{"compound": "amorphous magnesium silicon tantalum oxynitride (Si/(Mg+Si+Ta) = 0.37, Ta/(Mg+Si+Ta) = 0.05, N/(N+O) = 0.08)", "method": "ML-DFT-HSE06", "remark": "a learned potential made the glass", "predicted bandgap with tail states [eV]": 4.66}
{"compound": "amorphous Ta0.9Ge0.1O2.45 on 4H-SiC", "method": "ML-r²SCAN with hybrid band edges", "remark": "a learned potential made the glass; this method failed a lab check", "electron injection barrier [eV]": 0.42}
{"compound": "amorphous W0.61Nb0.18Ni0.11Mo0.1", "method": "ML-DFT-r2SCAN", "remark": "a learned potential made the glass; the modulus is about 15% above a fully relaxed glass's", "modulus of elasticity [GPa]": 187}
{"compound": "triclinic BaSc2P4O14", "space_group": "P-1", "method": "ML-DFT-r2SCAN", "shear modulus G [GPa]": 38.9}
{"compound": "BaCr2(P2O7)2", "space_group": "P-1", "system": "(-112) surface, from the bulk band edges", "method": "ML-r²SCAN+U", "IP [eV]": 7.26}
{"compound": "Ba4Li3ScTe8", "space_group": "R-3m", "method": "ML-r²SCAN+rVV10", "predicted E_gap [eV]": 0.00}
{"compound": "tetragonal Ga5IrRh4", "space_group": "P4/mmm", "method": "ML-DFT-r2SCAN", "E_f [eV atom⁻¹]": -0.66}
{"compound": "(PH4)La·3HF", "space_group": "R3", "method": "ML-r²SCAN+rVV10", "predicted E_gap [eV]": 4.98}
{"compound": "Mg4MnO5", "space_group": "I4/m", "method": "ML-r²SCAN+rVV10", "shear modulus G [GPa]": 120}
{"compound": "orthorhombic Rh2Mg2O5", "space_group": "Pbam", "method": "ML-DFT-r2SCAN", "E_f [eV atom⁻¹]": -1.81}
{"compound": "orthorhombic Ta2Ni4O9", "space_group": "Pbcn", "system": "neutral vacancy on the Ni sublattice, Ni-rich", "method": "ML-DFT-r2SCAN", "E_form [eV]": 3.85}
{"compound": "monoclinic CrCsP2S7", "space_group": "C2", "system": "at 300 K", "method": "ML-DFT-r2SCAN", "isotope-pure lattice thermal conductivity (LTC) [W m-1 K-1]": 0.83}
{"compound": "amorphous Si62S38", "method": "ML-r²SCAN+rVV10", "remark": "a learned potential made the glass", "energy of formation from the elements [eV atom⁻¹]": -0.23}
{"compound": "potassium in titanium at 800 K", "method": "ML-DFT-r2SCAN", "Gibbs free energy of grain boundary segregation [eV]": -0.49}
{"compound": "In0.5Ga0.5As/In0.25Al0.75As on GaAs0.125Sb0.875(001)", "method": "ML-HSE06 + SOC", "remark": "this method failed a lab check", "VBM of In0.5Ga0.5As relative to In0.25Al0.75As [eV]": 0.29}
{"compound": "In0.25Ga0.75As0.75Sb0.25/In0.25Al0.5625Ga0.1875As0.25Sb0.75 heterojunction, coherently strained to (001)-oriented GaSb", "method": "ML-HSE06 + SOC", "remark": "this method failed a lab check", "CBM of In0.25Al0.5625Ga0.1875As0.25Sb0.75 relative to In0.25Ga0.75As0.75Sb0.25 [eV]": 0.94}